Estimated by a model fitted to DFT

crystal, functional, remark, result
I222 Ag2BaSnS4(001) on I4/mmm Sr4As2O(001), ML-r²SCAN+rVV10, -, work per unit area to separate the interface into two free surfaces 0.8 J m-2
P63/m Ti3Se4(10-10) on Fd-3m LiZn(111), ML-r²SCAN+rVV10, -, work per unit area to separate the interface into two free surfaces 1.2 J m-2
Pnnm NiSb2(010) on C2/m As2Te3(100), ML-r²SCAN+rVV10, this method failed a lab check: work of separation, work per unit area to separate the interface into two free surfaces 0.7 J m-2
Pm-3m MgAu(111) on Fm-3m HfO2(111), ML-r²SCAN+rVV10, this method failed a lab check: work of separation, work per unit area to separate the interface into two free surfaces 1 J m-2
orthorhombic AlInN2(110) [wurtzite (10-10)]/hexagonal WS2(0001), ML-r²SCAN+rVV10, -, work per unit area to separate the interface into two free surfaces 0.7 J m-2
cubic MgAg(100)/cubic HfC(100), ML-r²SCAN+rVV10, -, work per unit area to separate the interface into two free surfaces 2.6 J m-2
Ni(111)/TiC(001) stack, ML-r²SCAN+rVV10, "this method has passed no lab check, and failed one on pairs that react", reversible work per unit area to separate the interface into two free surfaces 3.4 J m-2
Pm-3m Ni3Si(110) on Imma Ca3GeO(121), ML-r²SCAN+rVV10, this method failed a lab check: work of separation, work per unit area to separate the interface into two free surfaces 2.6 J m-2
Ni(111)/KBr(110) stack, ML-r²SCAN+rVV10, this method failed a lab check: a work of adhesion's change between two substrates, reversible work per unit area to separate the interface into two free surfaces 0.5 J m-2
hexagonal Ti3Al(20-21)/monoclinic CaTiSiO5(100), ML-r²SCAN+rVV10, this method failed a lab check: work of separation, work per unit area to separate the interface into two free surfaces 2.1 J m-2
P-3m1 Ho2O2Se(01-11) on Fd-3m C(100), ML-r²SCAN+rVV10, -, work per unit area to separate the interface into two free surfaces 2 J m-2
P4/mmm Sr2Nb5O9(001) on Cmcm YGe(010), ML-r²SCAN+rVV10, -, work per unit area to separate the interface into two free surfaces 2.5 J m-2
Ru(0001)/LaInO3(010) stack, ML-r²SCAN+rVV10, this method failed a lab check: a work of adhesion's change between two substrates, reversible work per unit area to separate the interface into two free surfaces 2.3 J m-2
cubic Si(100)/rhombohedral Bi2Te2Se(0001), ML-r²SCAN+rVV10, -, work per unit area to separate the interface into two free surfaces 0.7 J m-2
P4/nmm CaHCl(001) on Pnma Sb2S3(100), ML-r²SCAN+rVV10, -, work per unit area to separate the interface into two free surfaces 0.2 J m-2
P63/mmc Nb2GaC(0001) on Pnma CaSnO3(001), ML-r²SCAN+rVV10, this method failed a lab check: work of separation, work per unit area to separate the interface into two free surfaces 3.9 J m-2
Pm-3m ThTe(110) on C2/m Pt3Si(11-1), ML-r²SCAN+rVV10, -, work per unit area to separate the interface into two free surfaces 2.9 J m-2
cubic ThRh3(110)/rhombohedral BaTiO3(11-20), ML-r²SCAN+rVV10, this method failed a lab check: work of separation, work per unit area to separate the interface into two free surfaces 2 J m-2
P63/mmc V2GaC(0001) on Cmcm ZrTe5(010), ML-r²SCAN+rVV10, -, work per unit area to separate the interface into two free surfaces 2.1 J m-2
cubic ZrRu(110)/cubic OsSi(110), ML-r²SCAN+rVV10, this method failed a lab check: work of separation, work per unit area to separate the interface into two free surfaces 4.9 J m-2
Pmn21 Cu2ZnSiS4(010) on P-3m1 Pr2O2Se(0001), ML-r²SCAN+rVV10, -, work per unit area to separate the interface into two free surfaces 0.6 J m-2
Pm-3m TiRu(100) on P-3m1 BaMg2As2(0001), ML-r²SCAN+rVV10, this method failed a lab check: work of separation, work per unit area to separate the interface into two free surfaces 2.3 J m-2
cubic HfO2(110)/cubic PbSe(110), ML-r²SCAN+rVV10, -, work per unit area to separate the interface into two free surfaces 0.8 J m-2
cubic CuAu3(110)/cubic HoTe(100), ML-r²SCAN+rVV10, -, work per unit area to separate the interface into two free surfaces 2 J m-2
cubic Ba3SnO(110)/cubic KNiF3(100), ML-r²SCAN+rVV10, this method failed a lab check: work of separation, work per unit area to separate the interface into two free surfaces 0.7 J m-2
I4/mmm TiAl3(101) on P4/nmm Ta2Se(001), ML-r²SCAN+rVV10, -, work per unit area to separate the interface into two free surfaces 1 J m-2
rhombohedral Bi2GeTe4(0001)/rhombohedral NaLuS2(0001), ML-r²SCAN+rVV10, -, work per unit area to separate the interface into two free surfaces 0.3 J m-2
Ru(0001)/Nb2C(01−12) stack, ML-r²SCAN+rVV10, "this method has passed no lab check, and failed one on pairs that react", reversible work per unit area to separate the interface into two free surfaces 4.3 J m-2
cubic Na2Se(110)/tetragonal CuAlSe2(110), ML-r²SCAN+rVV10, -, work per unit area to separate the interface into two free surfaces 0.6 J m-2
tetragonal Co2B(110)/tetragonal AgYTe2(001), ML-r²SCAN+rVV10, this method failed a lab check: work of separation, work per unit area to separate the interface into two free surfaces 2 J m-2
orthorhombic Ag2O3(010)/tetragonal CaO2(001), ML-r²SCAN+rVV10, -, work per unit area to separate the interface into two free surfaces 1.3 J m-2
cubic Mo3Ge(100)/orthorhombic AlGaN2(010) [wurtzite (10-10)], ML-r²SCAN+rVV10, this method failed a lab check: work of separation, work per unit area to separate the interface into two free surfaces 2.8 J m-2